Learned estimates of DFT results (not simulated directly):

With ML-r2SCAN+rVV10, we obtain for a film of Pd (111) on TiAl-terminated Ti₃AlC (001) (remark: this method failed a lab check) a work of adhesion (at most twice the metal's surface energy) of 3.75 J/m².